Machine-learning estimates for known or invented materials

ML-r²SCAN predicts that melt-quenched amorphous (Si0.71Zr0.29)O2 (remark: a learned potential made the glass) has a dielectric constant κ (static) of 6.6. ML-r²SCAN predicts that melt-quenched amorphous Sc47.7O13.6N38.7 (remark: a learned potential made the glass) has a dielectric constant κ (static) of 24. ML-r²SCAN predicts that amorphous H32B29N31Ge8 at 2.335 g/cm³ (remark: a learned potential made the glass) has a dielectric constant κ (static) of 7.2. ML-r²SCAN gives melt-quenched amorphous Al-Ti-Sr-Hf-O (cation ratio Al:Ti:Sr:Hf = 71:14:9:6) (remark: a learned potential made the glass) a dielectric constant κ (static) of 11. ML-r²SCAN predicts that amorphous N95Mg5 oxynitride with 15% N (remark: a learned potential made the glass) has a dielectric constant κ (static) of 6.6. ML-r²SCAN gives amorphous La49Mo37Ba14 oxide (remark: a learned potential made the glass) a dielectric constant κ (static) of 17. ML-r²SCAN predicts that melt-quenched amorphous Zn-Ge-W-O (cation ratio Zn:Ge:W = 74:21:5) (remark: a learned potential made the glass) has a dielectric constant κ (static) of 12. ML-r²SCAN predicts that amorphous La67Mg33 oxide (remark: a learned potential made the glass) has a dielectric constant κ (static) of 23. ML-r²SCAN gives amorphous Nb84Zr11Ba5 oxide (remark: a learned potential made the glass) a dielectric constant κ (static) of 23. ML-r²SCAN gives melt-quenched amorphous Si-B-Hf-Ca-O (cation ratio Si:B:Hf:Ca = 52:28:11:9) (remark: a learned potential made the glass) a dielectric constant κ (static) of 5.5. ML-r²SCAN gives melt-quenched amorphous Hf27.8Si7.4O53.8N11 (remark: a learned potential made the glass) a dielectric constant κ (static) of 17. ML-r²SCAN predicts that melt-quenched amorphous Ca22.1Si22.1O35.2N20.7 (remark: a learned potential made the glass) has a dielectric constant κ (static) of 11.